Learned estimates of DFT results for real and hypothetical materials.

When R-3m CuAlO2(01-12) on P4/nmm SnO(001) is calculated with ML-r2SCAN+rVV10 with HSE06 band edges, the valence offset (film less substrate) is -1.15 eV.
We ran ML-r2SCAN+rVV10 with HSE06 band edges on a monoclinic HfZrO4(001) [ferroelectric hafnia (100)]/cubic SrTiO3(110) stack and found that its valence offset (film less substrate) is -0.43 eV.
We ran ML-r2SCAN+rVV10 with HSE06 band edges on a monoclinic Y2SiO5(10-1)/tetragonal BaS3(101) stack and found that its valence offset (film less substrate) is -2.43 eV.
When a brownmillerite Ba2In2O5(100)/trigonal Te(10-10) stack is calculated with ML-r2SCAN+rVV10 with HSE06 band edges, the valence offset (film less substrate) is -1.09 eV.